Properties predicted by machine learning for real and hypothetical materials (not simulated directly)

According to ML-r2SCAN meta-GGA, Sr2Zr4PO12 in C2/m has a static k value of 17.3.
According to ML-r2SCAN+rVV10, a-LaAlTaOx (La:Al:Ta = 73:25:2) (remark: a learned potential made the glass) has a ΔE_form of -3.59 eV atom⁻¹.
At the ML-r2SCAN meta-GGA level, the (110) surface of LiMgAs in F-43m shows a surface energy per unit area of 0.71 J/m^2.
At the ML-HSE06 + SOC level, the In₀.₁₂₅Al₀.₅₆₂₅Ga₀.₃₁₂₅Sb–In₀.₀₆₂₅Al₀.₉₃₇₅As₀.₁₈₇₅Sb₀.₈₁₂₅ heterointerface, coherently strained to (110)-oriented GaSb (remark: this method failed a lab check) shows an E_v(In₀.₁₂₅Al₀.₅₆₂₅Ga₀.₃₁₂₅Sb) - E_v(In₀.₀₆₂₅Al₀.₉₃₇₅As₀.₁₈₇₅Sb₀.₈₁₂₅) of 0.33 eV.